Calculated results with some random noise added

According to approximate DFT-HSE06, Ca on Al's site next to Mg on Al's site in α-Al2O3 (R-3c) has a complex binding energy (E_F at the CBM, energy cost of separating the pair) of -0.27 eV.
At the approximate DFT-HSE06 level, a nearest-neighbor B_{Mg}–B_{Mg} pair in rock-salt magnesia shows a complex binding energy ((B_{Mg}-B_{Mg}) (q = +2) formed from B_{Mg} (q = +1) + B_{Mg} (q = +1), energy cost of separating the pair) of 0.87 eV.
According to approximate DFT-HSE06, a nearest-neighbor Au_{Si}–Sb_{Si} pair in diamond cubic elemental silicon (#227) has a complex binding energy ((Au_{Si}-Sb_{Si}) (q = +1) formed from Au_{Si} (q = 0) + Sb_{Si} (q = +1), energy cost of separating the pair) of 0.12 eV.
At the approximate DFT-HSE06 level, a nearest-neighbor Al_{Hf}–La_{Hf} pair in o-hafnium dioxide (#29) (remark: the host may rearrange around Al_Hf–La_Hf(0)) shows a complex binding energy (neutral defects, energy cost of separating the pair) of 1.58 eV.